These calculated values have been blurred a little, so none is exact.

Approximate HSE06 hybrid DFT puts the pair binding energy (positive if bound) for neutral defects for an oxygen substitutional on sulfur paired with a chlorine substitutional on sulfur (OS–ClS) in 2H-MoS2 (No. 194) at about 0.45 eV.
The value we adopt for the approximate HSE06 hybrid DFT pair binding energy (positive if bound) for neutral defects of an oxygen vacancy paired with a sodium substitutional on zinc (VO–NaZn) in zincite (ZnO) (remark: a level of Na_Zn may be missing) is 1.82 eV.
Within the approximate HSE06 hybrid DFT approximation, the pair binding energy (positive if bound) for neutral defects for interstitial oxygen paired with a boron substitutional on silicon (O_i–B_Si) in 4H-SiC (remark: B_Si–O_i can rearrange into a lower defect) takes the value 1.67 eV.
What does approximate HSE06 hybrid DFT give for the pair binding energy (positive if bound) for neutral defects of a lanthanum substitutional on hafnium paired with an aluminum substitutional on hafnium (LaHf–AlHf) in HfO2 (No. 29) (remark: the host may rearrange around Al_Hf–La_Hf(0))? about 1.50 eV.
For B on Si's site next to interstitial Ni in diamond cubic Si (Fd-3m), approximate HSE06 hybrid DFT gives the pair binding energy (positive if bound) for neutral defects as about 1.10 eV.
This section concerns interstitial chromium paired with aluminum at a substitutional site (Cr_i–Al_Si) in diamond cubic Si (No. 227), whose pair binding energy (positive if bound) for neutral defects in approximate HSE06 hybrid DFT is 1.3 eV.
At the approximate HSE06 hybrid DFT level, the pair binding energy (positive if bound) for neutral defects for a hafnium substitutional on aluminum paired with a fluorine substitutional on oxygen (HfAl–FO) in α-Al2O3 is about 1.9 eV.
The pair binding energy (positive if bound) for neutral defects that approximate HSE06 hybrid DFT assigns to a zinc substitutional on gallium paired with a zinc substitutional on gallium (ZnGa–ZnGa) in zinc-blende GaSb (No. 216) is about -0.48 eV.
The pair binding energy (positive if bound) for neutral defects obtained with approximate HSE06 hybrid DFT for an antimony substitutional on tin paired with an antimony substitutional on tin (SbSn–SbSn) in rutile SnO2 is -0.48 eV.
Approximate HSE06 hybrid DFT puts the pair binding energy (positive if bound) for neutral defects for an antimony–gallium divacancy (VSb–VGa) in cubic GaSb (remark: v_Sb can rearrange into a lower defect) at 2.00 eV.
Approximate HSE06 hybrid DFT | a silicon vacancy paired with a magnesium substitutional on silicon (VSi–MgSi) in 4H-SiC (remark: Mg_Si–v_Si(0) can rearrange into a lower defect; Mg_Si–v_Si can rearrange into a lower defect; v_Si can rearrange into a lower defect) | pair binding energy (positive if bound) for neutral defects | 1.19 eV
For an indium vacancy paired with an aluminum substitutional on zinc (VIn–AlZn) in ZnGaInO4 (No. 10, ordered mixed crystal) (remark: Al_Zn–v_In(0) can rearrange into a lower defect; Al_Zn–v_In can rearrange into a lower defect; the host may rearrange around v_In(0)), the approximate HSE06 hybrid DFT pair binding energy (positive if bound) for neutral defects is about 1.28 eV.
Modelling interstitial copper paired with an indium substitutional on hafnium (Cu_i–In_Hf) in monoclinic HfO2 (No. 14) with approximate HSE06 hybrid DFT, one finds that the pair binding energy (positive if bound) for neutral defects is 4.67 eV.
The approximate HSE06 hybrid DFT pair binding energy (positive if bound) for neutral defects for antimony at a substitutional site paired with indium at a substitutional site (SbGe–InGe) in Ge-I is 1.4 eV.
Approximate HSE06 hybrid DFT pair binding energy (positive if bound) for neutral defects for a tellurium substitutional on arsenic paired with a copper substitutional on gallium (TeAs–CuGa) in zinc-blende GaAs (No. 216): 1.7 eV.
Next is an oxygen substitutional on sulfur paired with a chlorine substitutional on sulfur (OS–ClS) in tungstenite (WS2) (No. 194), where approximate HSE06 hybrid DFT puts the pair binding energy (positive if bound) for neutral defects at 0.3 eV.
The entry for an oxygen substitutional on nitrogen paired with a lithium substitutional on gallium (ON–LiGa) in alpha-GaN records the approximate HSE06 hybrid DFT pair binding energy (positive if bound) for neutral defects as 3.58 eV.
